Surrogate-model predictions for real and hypothetical materials (not calculations)

When MnO2(100) with a KMgF3(110) overlayer is calculated with ML-r²SCAN+rVV10 (remark: this method failed a lab check), the interface separation energy is 1.49 J m-2.
When Rb2MgCl4 [I4/mmm, tetragonal] is calculated with ML-r²SCAN+rVV10, the mh is 3.4 m₀.
When the (100) surface of Ni2SiSe4 [Fd-3m] is calculated with ML-RPBE, the E_ads(H) from RPBE is -0.02 eV.
We ran ML-r²SCAN on MgPd3Al2 [P63/mmc] and found that its plasma frequency ωp is 6.43 eV.
When V_Sb in Al7CdSb5Te2Se [P21, monoclinic] is calculated with ML-DD-RSH-CAM (remark: further charges may be stable), the trap level Et − Ev (+/0) is 0.86 eV.
When a TiSb(10-17) slab [R-3m, rhombohedral] is calculated with ML-r²SCAN, the work function is 4.32 eV.
We ran ML-r²SCAN+rVV10 on the Ru(0001)/Al-terminated Ti3AlC2(0001) interface (remark: this method failed a lab check) and found that its work of interfacial separation per unit area is 4.61 J m-2.
When the AgMg(110)/LiYF4(112) interface is calculated with ML-r²SCAN+rVV10 with HSE06 band edges, the Schottky barrier height for electrons is 3.00 eV.
We ran ML-r²SCAN+U on NiTa2O6 [P21/c, monoclinic] (remark: without LO-TO splitting) and found that its top zone-centre optical mode is 899 cm^-1.
We ran ML-r²SCAN+U on NaNi2Mo3AsO13 [C2/c, monoclinic] and found that its conduction-band effective mass is 7.8 m₀.
We ran ML-HSE06 + spin-orbit coupling on Zn0.125Cd0.875Se0.625Te0.375/CdS0.1875Se0.0625Te0.75 on MgTe(001) (remark: this method failed a lab check) and found that its valence band offset (first layer relative to the second layer) is -0.09 eV.
When BL Cd3Si2O5(OH)4 (SG #185) is calculated with ML-r²SCAN+rVV10 (remark: this method failed a lab check), the separation work is 0.411 J m-2.